Machine-learning estimates for possibly hypothetical materials (not first-principles results).

According to ML-r2SCAN+rVV10 with HSE06 band edges, RbCl(100) (Fm-3m) on a FeSi(100) (P2_13) substrate has a valence offset (film less substrate) of -3.62 eV.